Estimates, from a fitted model

Columns: ML-estimated elastic constant C11 [GPa]; ML-estimated average volume per atom [Å³]; ML-estimated formation enthalpy [eV/atom]; ML-estimated rigidity modulus [GPa]
Nb0.9Pb0.1 235 18.43 -0.05 48
Cl2 Cs1 K1 (Fm-3m) 37.2 35.3 -2.3 8
V0.41W0.59 394 14.99 -0.06 100
LaFeP3H2O11 150 11.56 -2.5 38
Ca1 O2 Te1 106 16.98 -2.1 28
In1 K1 Na2 Sb2 43.3 31.5 -0.48 12
Sr2ErPO6 245 12.86 -3.4 72
Ti0.86Ta0.14 159 17.62 0.00 42
CoTi0.95N0.05 (Pm-3m) 222 13.22 -0.47 61
CaBaSe2 84 30.9 -2.3 27
Cr2.8Sn0.15Sb0.85 186 15.16 -0.06 60
TiCuO3 186 10.98 -2.3 51
Ti0.66Ta0.34 162 17.64 -0.01 27
Cu0.95Pd0.05 (Fm-3m) 178 11.92 -0.02 49
Mn0.98Mg0.01Ni0.0095Cu0.0005CO3 225 10.27 -1.8 48
V0.51Ti0.49 150 15.68 -0.02 31
Ti0.9V0.1 149 17.20 -0.01 38
Mn0.6V0.4 185 12.52 -0.23 80
Cl2 Cs1 Rb1 36.9 35.8 -2.3 8
Bi7 N3 103 24.7 0.31 21
As1 In1 S4 36.2 24.7 -0.35 12
Mn0.98Mg0.01Ca0.01C0.96Se0.04O3 217 10.50 -1.8 46
Co1 Na2 O8 Rb1 V2 (P-3) 104 13.91 -2.2 28
Al3 Cr5 266 13.08 -0.13 90